The following values are all machine-learning estimates of the named functional's results, rather than calculations or measurements. Some random noise has been added.

Method: surrogate HSE06; property: binding energy (neutral pair relative to its separate neutral parts, positive if bound); structure: the nearest-neighbour pair of one Be atom in place of a host Mo atom and the Mo monovacancy in monolayer MoS2; value: about 0.8 eV.
For Au(111) on Pt-ended PtCoO2(0001) (delafossite structure) with 4.2 atoms/nm² of Zr trapped beneath the film (remark: this method has passed no lab check, and failed one on pairs that react), surrogate r2SCAN+rVV10 gives the impurity-modified work of separation as 3.0 J/m2.
Within surrogate HSE06, the interstitial trapping energy (energy before capture minus energy after, neutral charge states throughout) for the complex formed when Hf at an interstitial site joins the Se4V complex in Ge comes to about 2.32 eV.
With surrogate r2SCAN, the energy of segregation (dopant at the optimal interface site minus dopant in the semiconductor) for C occupying one Si site at the interface of Ti on SiGe(001) (remark: an idealized interface) is -1.5 eV.
The binding energy (drop in energy from two distant neutral defects to one neutral pair) obtained with surrogate HSE06 for a vacancy on the In sublattice adjacent to substitutional Ni on the Ga site in InGaAs2 (P-4m2) is -0.17 eV.
For a single Na interstitial at the boundary between Si(111) and a film of Pd5B2 (remark: an idealized interface), the surrogate r2SCAN best-site segregation energy (interface minus semiconductor interior) is about -2.99 eV.
Surrogate r2SCAN puts the segregation energy for the amorphous Si0.9Ge0.1O2/Si(001) interface with an extra B atom between lattice sites (remark: an idealized interface; a learned potential made the glass) at -2.05 eV.
With the surrogate r2SCAN+rVV10 functional, the work of separation after relaxation for the Ag(001)/Ti-ended Ti2SC(0001) (211 MAX structure) interface after the addition of B at 0.95 monolayer coverage (remark: this method has passed no lab check, and failed one on pairs that react) works out to 2.5 J/m2.
Question: For substitutional Al at the junction of Pd2B (relaxed from COD 1511294) and Si(001) (remark: an idealized interface), what is the interfacial segregation energy in surrogate r2SCAN? Answer: -1.75 eV.
Going by surrogate HSE06, the interstitial-to-cluster binding energy for a single Zn interstitial held at a vacancy whose nearest neighbours include three S in Ge (Fd-3m) (remark: all defects neutral) should be 2.8 eV.
The separation energy per unit area (after relaxation, impurity kept on the side that minimizes the energy) that surrogate r2SCAN assigns to the TiN(001)/C40-type TaSi2(10-11) interface after the addition of Al impurities at 1.1e15 cm⁻² (remark: not checked against measurements) is 0.72 J/m².
In surrogate HSE06, the trap binding energy (last interstitial only, all species neutral, positive if trapped) associated with the vacancy-centred Al4V cluster in Ge with interstitial C attached is 5.5 eV.
